Calculated results with some random noise added

h-BN in P63/mmc, Be on B's site next to a vacancy of B; approximate HSE06 (remark: Be_B–v_B can rearrange into a lower defect); charge transition level (-1/-2) below the conduction band minimum 2.42 eV
rutile SnO2 in P42/mnm, Ga on Sn's site next to Sb on Sn's site; approximate HSE06; +2/+1 level below the conduction band minimum 3.11 eV
3C-SiC in F-43m, Al in place of one Si atom paired with substitutional C on the Si sublattice; approximate HSE06; 0/-1 transition level relative to the CBM (downward) 1.9 eV
monoclinic HfO2, La on the Hf sublattice directly beside the S_O substitutional defect; approximate HSE06 (remark: the host may rearrange around La_Hf–S_O(+7); La_Hf–S_O(+7) may not be converged; La_Hf–S_O(+5) may not be converged; the host may rearrange around La_Hf–S_O(+5); a level of La_Hf–S_O may be missing); energy of the +7/+5 transition below the conduction band bottom 5.46 eV
wurtzite AlN, nearest-neighbor pair of Li in place of one Al atom and a Ge_Al substitution; approximate HSE06; transition level below conduction band (+1/0) 5.39 eV